Estimated by a model fitted to DFT

Within ML-r2SCAN+rVV10, CoSi (110) (P2_13) deposited on PrCd (110) (Pm-3m) is found to have a work per unit area to separate the interface into two free surfaces of 2.64 J/m2.

YAg (110) (Pm-3m) deposited on LiB3O5 (100) (Pna2_1) was studied in ML-r2SCAN+rVV10 (remark: this method failed a lab check: work of separation), where its work per unit area to separate the interface into two free surfaces equals 1.43 J/m2.

Ti3SiC2 (0001) (P6_3/mmc) deposited on Ge2As2Te5 (0001) (P-3m1) was studied in ML-r2SCAN+rVV10 (remark: this method failed a lab check: work of separation), where its work per unit area to separate the interface into two free surfaces equals 2.59 J/m2.

Within ML-r2SCAN+rVV10, Cu3Au (111) (Pm-3m) deposited on PdCoO2 (0001) (R-3m) is found to have a work per unit area to separate the interface into two free surfaces of 3.92 J/m2.

Within ML-r2SCAN+rVV10, Pm-3m CoAl(110) on P-6m2 WN(0001) is found to have a work per unit area to separate the interface into two free surfaces of 5.47 J/m2.

Within ML-r2SCAN+rVV10, Ti3InN (110) (Pm-3m) deposited on RuSe2 (100) (Pa-3) (remark: this method failed a lab check: work of separation) is found to have a work per unit area to separate the interface into two free surfaces of 3.35 J/m2.

YbSi2 (11-21) (P6/mmm) deposited on MoS2 (0001) (P6_3/mmc) was studied in ML-r2SCAN+rVV10 (remark: this method failed a lab check: work of separation), where its work per unit area to separate the interface into two free surfaces equals 0.92 J/m2.

Zr3AlN (010) (Cmcm) deposited on TiGe2 (010) (Fddd) was studied in ML-r2SCAN+rVV10, where its work per unit area to separate the interface into two free surfaces equals 3.33 J/m2.

Within ML-r2SCAN+rVV10, Re(0001) on Sr2TiO4(001) (K2NiF4 structure) (remark: this method failed a lab check: a work of adhesion's change between two substrates) is found to have a reversible work per unit area to separate the interface into two free surfaces of 1.09 J/m2.

Pnnm CrB4(100) on P63/mmc Os(0001) was studied in ML-r2SCAN+rVV10, where its work per unit area to separate the interface into two free surfaces equals 4.85 J/m2.

Fm-3m Ag(110) on Fm-3m GeTe(111) was studied in ML-r2SCAN+rVV10 (remark: this method failed a lab check: work of separation), where its work per unit area to separate the interface into two free surfaces equals 1.06 J/m2.

Within ML-r2SCAN+rVV10, Re (0001) (P6_3/mmc) deposited on TaN (10-10) (P-6m2) is found to have a work per unit area to separate the interface into two free surfaces of 3.27 J/m2.

ErMg (110) (Pm-3m) deposited on Ni3C (11-23) (R-3c) was studied in ML-r2SCAN+rVV10, where its work per unit area to separate the interface into two free surfaces equals 3.97 J/m2.

Within ML-r2SCAN+rVV10, Nb3Ge (111) (Pm-3n) deposited on ZrS (001) (P4/nmm) is found to have a work per unit area to separate the interface into two free surfaces of 1.99 J/m2.

Within ML-r2SCAN+rVV10, Ni3S2 (21-31) (R32) deposited on FeNi3 (110) (Pm-3m) is found to have a work per unit area to separate the interface into two free surfaces of 2.69 J/m2.

ScS (100) (Fm-3m) deposited on Bi2Al4O9 (010) (Pbam) was studied in ML-r2SCAN+rVV10 (remark: this method failed a lab check: work of separation), where its work per unit area to separate the interface into two free surfaces equals 0.54 J/m2.

GdGaO3 (001) (Pnma) deposited on LaTaO4 (100) (P2_1/c) was studied in ML-r2SCAN+rVV10, where its work per unit area to separate the interface into two free surfaces equals 1.83 J/m2.

I4/mmm Sr4As2O(001) on Ibam Ba2ZnAs2(010) was studied in ML-r2SCAN+rVV10, where its work per unit area to separate the interface into two free surfaces equals 1.05 J/m2.

Within ML-r2SCAN+rVV10, Pt3Si (10-1) (C2/m) deposited on BiO2 (100) (C2/c) (remark: this method failed a lab check: work of separation) is found to have a work per unit area to separate the interface into two free surfaces of 1.56 J/m2.

Mo5Si3 (100) (I4/mcm) deposited on V3Sn (100) (Pm-3n) was studied in ML-r2SCAN+rVV10, where its work per unit area to separate the interface into two free surfaces equals 4.69 J/m2.

Cu2SnTe3 (101) (Imm2) deposited on Ti2O (0001) (P-3m1) was studied in ML-r2SCAN+rVV10, where its work per unit area to separate the interface into two free surfaces equals 2.96 J/m2.

Ba2NF (10-14) (R-3m) deposited on NaCl (110) (Fm-3m) was studied in ML-r2SCAN+rVV10, where its work per unit area to separate the interface into two free surfaces equals 0.51 J/m2.

Within ML-r2SCAN+rVV10, Fm-3m Co2MnAl(110) on Pbam Bi2Al4O9(010) (remark: this method failed a lab check: work of separation) is found to have a work per unit area to separate the interface into two free surfaces of 1.18 J/m2.

YNi2 (110) (Fd-3m) deposited on Ta6S (001) (C2/c) was studied in ML-r2SCAN+rVV10, where its work per unit area to separate the interface into two free surfaces equals 4.33 J/m2.